Estimates, from a fitted model

For each compound: ML-estimated incompressibility [GPa]; ML-estimated Debye temperature [K]
Ru<sub>2</sub>TiP<sub>6</sub>Os = 190, 510
Lu<sub>2</sub>Au = 80, 190
Br2O3 = 17, 190
AlCr = 120, 540
HfCr<sub>2</sub>O<sub>10</sub> = 34, 280
Li<sub>2</sub>Nd<sub>6</sub>Si<sub>3</sub>P<sub>2</sub>O<sub>21</sub> = 120, 470
CsMn<sub>4</sub>O<sub>8</sub> = 90, 390
Ni<sub>3</sub>Sn<sub>1.84</sub>Si<sub>0.16</sub> = 140, 330
P<sub>0.98</sub>Cr<sub>0.02</sub>N = 55, 520
ScHS<sub>2</sub> (Pnma, no. 62) = 33, 310
Be<sub>4</sub>Ge<sub>2</sub>O<sub>7</sub>(OH)<sub>2</sub> = 78, 630
TbMgO = 90, 400
SrV<sub>2</sub>H<sub>4</sub>O<sub>8</sub> (P-1, no. 2) = 47, 390
In<sub>0.84</sub>Se<sub>0.05</sub>Te<sub>0.95</sub> = 29, 160
Zr(TeO4)2 = 130, 490
Cu5Br2O4 = 43, 240
Zr2Tl8GeS10 = 27, 150
Sr<sub>2</sub>CoP<sub>2</sub> (Ibam, no. 72) = 56, 300
LuP₂Pd₂ = 140, 270
BrEuS = 37, 200
Li<sub>5</sub>Si<sub>2</sub>IO<sub>9</sub> = 63, 510
GdSCl (Pmmn, no. 59) = 51, 240
F<sub>6</sub>Mg<sub>2</sub>Mn = 100, 530
CoHg = 110, 200
RbC3 = 24, 210
LaZr<sub>6</sub> = 73, 240
R-3 LaC3N3 = 35, 270
ZnC<sub>6</sub> = 140, 600
TbFePt = 130, 240
Sn<sub>0.89</sub>In<sub>0.11</sub>S = 34, 220
Ca<sub>6</sub>Ge<sub>2</sub>NCl = 51, 380
EuYO<sub>3</sub> = 150, 420